Estimates, from a fitted model

Each compound, then its ML-estimated volume modulus [GPa]
Co2S3: 104
TmLuO3: 160
Li(FeSb3)4 (Im-3): 91
Nd1.81Gd0.19Ir2O7: 189
Mg2YInSe5: 46.2
EuP6Pt3S19: 24.0
ZrC0.94O0.06: 225
CoNbV: 213
CaFFeP (Cmme): 85
NbGeSe: 94
Li2Cu3H8Se4O16: 32.3
Lu6FeO5: 137
CdI3Tl: 17.2
ScCuSb2: 75
Ca(NiSb3)4: 82
GeTa2N: 252
MgZrGa4O9: 166
ordered ZrSn0.5Si0.5: 121
Fe0.1Mg0.9CO3: 114
SrGdAlGeO6: 142
SrNiGe2O6: 109
MgSc2In2Se7: 51
Lu2RhIn8 (P4/mmm): 72
Si0.97Al0.03O1.972H0.016: 60